Approximate values from a learned model.

| Formula | Space group | Functional | Remark | Glass limit of κ_lat [W m-1 K-1] |
|---|---|---|---|---|
| C5H6N2Se5 | P-1, #2 | ML-r2SCAN+rVV10 | - | 0.522 |
| Pb6TeO6(BO3)2 | Cmcm, #63 | ML-r2SCAN+rVV10 | - | 0.572 |
| Y4ScAg3 | P-4, #81 | ML-r²SCAN | probably metallic, and in good metals electrons carry most of the heat | 0.523 |
| C7H5PtNO5 | P2/c, #13 | ML-r2SCAN+rVV10 | - | 0.820 |
| ScTi5Ga7Mo | C2, #5 | ML-r²SCAN | probably metallic, and in good metals electrons carry most of the heat | 1.10 |
| Ba4NiFe3Cu12 | R-3m, #166 | ML-r2SCAN+U | probably metallic, and in good metals electrons carry most of the heat | 0.598 |
| Fe11AgPd11 | Pm-3n, #223 | ML-r²SCAN | probably metallic, and in good metals electrons carry most of the heat | 0.97 |
| Ba5Ga5Si | P-6m2, #187 | ML-r²SCAN | probably metallic, and in good metals electrons carry most of the heat | 0.416 |
| ScZn6N | P4/mmm, #123 | ML-r²SCAN | probably metallic, and in good metals electrons carry most of the heat | 0.95 |
| MgPtSi | Pnma | ML-r²SCAN | probably metallic, and in good metals electrons carry most of the heat | 0.785 |
| Ta2Co4GaGe | R-3m, #166 | ML-r²SCAN | probably metallic, and in good metals electrons carry most of the heat | 1.11 |
| Ca2Pt4SnAs3 | P-4m2, #115 | ML-r²SCAN | probably metallic, and in good metals electrons carry most of the heat | 0.470 |
| Be2H6ClLiSe | P21/c | ML-r2SCAN+rVV10 | - | 0.86 |
| Ba2Sc2Ga2Si3O14 | P21/m | ML-r²SCAN | - | 1.36 |
| YAuRu2O6 | P-3 | ML-r²SCAN | - | 0.86 |
| TiRuRhZn | Pmmm | ML-r²SCAN | probably metallic, and in good metals electrons carry most of the heat | 1.16 |